Ga(010) on ZrC(110) (rock salt structure) | ML-r²SCAN+rVV10 (remark: this method failed a lab check) | work of interfacial separation per unit area: 3.2 J m-2
NiAl(110) on BN(110) (zinc blende structure) | ML-r²SCAN+rVV10 (remark: this method failed a lab check) | work of interfacial separation per unit area: 1.3 J m-2
Cr(110)/Ti-terminated Ti₂SnC(0001) (211 MAX structure) stack | ML-r²SCAN+rVV10 (remark: this method failed a lab check) | work of interfacial separation per unit area: 4.4 J m-2
Re(0001) on SrF2(111) (fluorite structure) | ML-r²SCAN+rVV10 (remark: this method failed a lab check) | work of interfacial separation per unit area: 0.6 J m-2
Cu(001) on C-ended MoC(0001) (tungsten carbide structure) | ML-r²SCAN+rVV10 (remark: this method failed a lab check) | work of interfacial separation per unit area: 4.8 J m-2
Sb(0001)/MoSi-terminated Mo₃Si(001) (A15 structure) stack | ML-r²SCAN+rVV10 (remark: this method failed a lab check) | work of interfacial separation per unit area: 1.8 J m-2
Cu₃Au(111)/Sr-terminated SrZrO₃(101) (orthorhombic perovskite structure) stack | ML-r²SCAN+rVV10 (remark: this method failed a lab check) | work of interfacial separation per unit area: 1.0 J m-2
Ir(001) on LiCl(110) (rock salt structure) | ML-r²SCAN+rVV10 (remark: this method failed a lab check) | work of interfacial separation per unit area: 0.9 J m-2
Ni(111) on PbWO4(101) (scheelite structure) | ML-r²SCAN+rVV10 (remark: this method failed a lab check) | work of interfacial separation per unit area: 0.8 J m-2
Ta(110)/GaPO₄(011̄2) (berlinite structure) stack | ML-r²SCAN+rVV10 (remark: this method failed a lab check) | work of interfacial separation per unit area: 2.3 J m-2
Mo(110)/Ni₂Si(100) (Co2Si structure) stack | ML-r²SCAN+rVV10 (remark: this method failed a lab check) | work of interfacial separation per unit area: 4.4 J m-2
Cu3Au(111) on TaSi2(10−11) (C40 structure) | ML-r²SCAN+rVV10 (remark: this method failed a lab check) | work of interfacial separation per unit area: 3.0 J m-2
Sb(0001)/NaTaO₃(120) (orthorhombic perovskite structure) stack | ML-r²SCAN+rVV10 (remark: this method failed a lab check) | work of interfacial separation per unit area: 0.2 J m-2
Ru(0001)/B-terminated Mo₂B(001) (CuAl2 structure) stack | ML-r²SCAN+rVV10 (remark: this method failed a lab check) | work of interfacial separation per unit area: 5.2 J m-2
CuPd(110)/NaF(110) (rock salt structure) stack | ML-r²SCAN+rVV10 (remark: this method failed a lab check) | work of interfacial separation per unit area: 0.6 J m-2
Cr(110) on Sn-ended CaSnO3(010) (orthorhombic perovskite structure) | ML-r²SCAN+rVV10 (remark: this method failed a lab check) | work of interfacial separation per unit area: 3.2 J m-2
Au(001)/C-terminated W₂C(110) (ζ-Fe2N structure) stack | ML-r²SCAN+rVV10 (remark: this method failed a lab check) | work of interfacial separation per unit area: 2.4 J m-2
Li(110)/Ti-terminated Ti₅Si₃(101̄1) (Mn5Si3 structure) stack | ML-r²SCAN+rVV10 (remark: this method failed a lab check) | work of interfacial separation per unit area: 1.9 J m-2
Al(001)/Sr-terminated SrZrO₃(101) (orthorhombic perovskite structure) stack | ML-r²SCAN+rVV10 (remark: this method failed a lab check) | work of interfacial separation per unit area: 1.2 J m-2
Be(0001)/TiB(210) (FeB structure) stack | ML-r²SCAN+rVV10 (remark: this method failed a lab check) | work of interfacial separation per unit area: 3.6 J m-2
Ir(111)/SrMoO₃(110) (cubic perovskite structure) stack | ML-r²SCAN+rVV10 (remark: this method failed a lab check) | work of interfacial separation per unit area: 2.2 J m-2
Pt₃Sn(111)/Mo₂C(110) (ζ-Fe2N structure) stack | ML-r²SCAN+rVV10 (remark: this method failed a lab check) | work of interfacial separation per unit area: 3.8 J m-2
Cd(0001)/Ru-terminated RuSi(111) (caesium chloride structure) stack | ML-r²SCAN+rVV10 (remark: this method failed a lab check) | work of interfacial separation per unit area: 1.9 J m-2
Au(111)/WO₃(1̄01) (monoclinic tungsten trioxide structure) stack | ML-r²SCAN+rVV10 (remark: this method failed a lab check) | work of interfacial separation per unit area: 0.4 J m-2
Mg(0001)/PtSi(011) (MnP structure) stack | ML-r²SCAN+rVV10 (remark: this method failed a lab check) | work of interfacial separation per unit area: 2.0 J m-2
Mo(110)/V-terminated SrVO₃(001) (cubic perovskite structure) stack | ML-r²SCAN+rVV10 (remark: this method failed a lab check) | work of interfacial separation per unit area: 3.2 J m-2
Au(111) on NbC(001) (rock salt structure) | ML-r²SCAN+rVV10 (remark: this method failed a lab check) | work of interfacial separation per unit area: 1.8 J m-2
CoAl(110)/Ti₂N(101) (anti-rutile structure) stack | ML-r²SCAN+rVV10 (remark: this method failed a lab check) | work of interfacial separation per unit area: 3.1 J m-2
AgMg(110) on C(001) (diamond structure) | ML-r²SCAN+rVV10 (remark: this method failed a lab check) | work of interfacial separation per unit area: 2.4 J m-2
Sr(001)/SiO₂(110) (rutile structure) stack | ML-r²SCAN+rVV10 (remark: this method failed a lab check) | work of interfacial separation per unit area: 1.7 J m-2
CuPd(110)/TaN(101̄0) (tungsten carbide structure) stack | ML-r²SCAN+rVV10 (remark: this method failed a lab check) | work of interfacial separation per unit area: 2.3 J m-2
CuZn(110)/N-terminated Ta₂N(1̄21̄1) (ε-Fe2N structure) stack | ML-r²SCAN+rVV10 (remark: this method failed a lab check) | work of interfacial separation per unit area: 2.7 J m-2